{"compound": "Ti16Co5PtO43", "space_group": "P-1", "method": "ML-r2SCAN+U+rVV10", "hole effective mass [m_e]": 5.8}